Machine-learning estimates, not calculations

1. tungsten mononitride (0001)/thallium bromide (100): ML-predicted r2SCAN+rVV10 (remark: this method failed a lab check: work of separation) work of separation 0.79 J/m^2
2. Cmce Ga(100) on I41/amd WB(001): ML-predicted r2SCAN+rVV10 work of separation 2.44 J/m^2
3. α-W(110)/HoRh(110): ML-predicted r2SCAN+rVV10 work of separation 3.72 J/m^2
4. SrMg2N2(0001)/neodymium oxyselenide (0001): ML-predicted r2SCAN+rVV10 work of separation 0.88 J/m^2
5. neodymium(0001)/aluminum phosphate (0001): ML-predicted r2SCAN+rVV10 (remark: this method failed a lab check: work of separation) work of separation 2.03 J/m^2
6. YbHg(110)/thallium fluoride (100): ML-predicted r2SCAN+rVV10 (remark: this method failed a lab check: work of separation) work of separation 0.8 J/m^2
7. iron(110)/hafnium disilicide (111): ML-predicted r2SCAN+rVV10 (remark: this method has passed no lab check, and failed one on pairs that react) work of separation 4.01 J/m^2
8. zirconium dodecaboride (100)/copper germanide (001): ML-predicted r2SCAN+rVV10 work of separation 2.57 J/m^2
9. hafnium diselenide (0001)/Zr3GeO8(001): ML-predicted r2SCAN+rVV10 work of separation 0.25 J/m^2
10. titanium disilicide (001) [Cmcm]/yttrium monosilicide (010): ML-predicted r2SCAN+rVV10 work of separation 1.94 J/m^2
11. NdZn(110)/vanadium aluminum carbide (10-10): ML-predicted r2SCAN+rVV10 work of separation 2.21 J/m^2
12. Cu3Al(021)/scandium trialuminide (100): ML-predicted r2SCAN+rVV10 work of separation 2.73 J/m^2
13. cadmium(10-10)/VIr3(111): ML-predicted r2SCAN+rVV10 work of separation 2.84 J/m^2
14. cadmium(0001)/lithium chloride (001): ML-predicted r2SCAN+rVV10 (remark: this method failed a lab check: a work of adhesion's change between two substrates) work of separation 0.32 J/m^2
15. tantalum monoboride (010)/scandium(III) sulfide (001): ML-predicted r2SCAN+rVV10 (remark: this method failed a lab check: work of separation) work of separation 2.12 J/m^2
16. niobium diselenide (0001)/RbTmO2(0001): ML-predicted r2SCAN+rVV10 (remark: this method failed a lab check: work of separation) work of separation 0.51 J/m^2
17. divanadium carbide (110)/Mo3Ga(100): ML-predicted r2SCAN+rVV10 work of separation 5.16 J/m^2
18. hafnium dodecaboride (110)/SrMg(100): ML-predicted r2SCAN+rVV10 work of separation 3.1 J/m^2
19. Fd-3m LaRh2(110) on Fddd Sc2S3(001): ML-predicted r2SCAN+rVV10 (remark: this method failed a lab check: work of separation) work of separation 1.82 J/m^2
20. P4/mmm BaNb4O6(001) on P6/mmm YCu5(0001): ML-predicted r2SCAN+rVV10 work of separation 2.22 J/m^2
21. SrAu2O4(112)/MgSe2(110): ML-predicted r2SCAN+rVV10 work of separation 1.93 J/m^2
22. Fm-3m K2S(111) on R-3m CaCN2(01-12): ML-predicted r2SCAN+rVV10 work of separation 0.26 J/m^2
23. Y3Ge5(010)/calcium sulfide (100): ML-predicted r2SCAN+rVV10 (remark: this method failed a lab check: work of separation) work of separation 0.58 J/m^2
24. osmium(0001)/calcium magnesium nitride (0001): ML-predicted r2SCAN+rVV10 (remark: this method failed a lab check: work of separation) work of separation 1.59 J/m^2
25. hexagonal gallium nitride (10-10)/strontium manganite (111): ML-predicted r2SCAN+rVV10 work of separation 2.23 J/m^2
26. NdZn(111)/YbIn(111): ML-predicted r2SCAN+rVV10 work of separation 2.52 J/m^2
27. P63/mmc Hf2S(0001) on Fm-3m K2O(111): ML-predicted r2SCAN+rVV10 (remark: this method failed a lab check: work of separation) work of separation 0.74 J/m^2
28. titanium aluminide (101)/B-ended ditantalum boride (001): ML-predicted r2SCAN+rVV10 (remark: this method has passed no lab check, and failed one on pairs that react) work of separation 4.39 J/m^2
29. zirconium monosilicide (001)/ruthenium aluminide (110): ML-predicted r2SCAN+rVV10 work of separation 3.75 J/m^2
30. nickel germanide (001)/copper(110): ML-predicted r2SCAN+rVV10 work of separation 3.04 J/m^2
31. P41212 MgAs4(100) on I-42m Cu2WS4(001): ML-predicted r2SCAN+rVV10 work of separation 0.22 J/m^2
32. Co2MnSn(100)/V8N(110): ML-predicted r2SCAN+rVV10 work of separation 4.95 J/m^2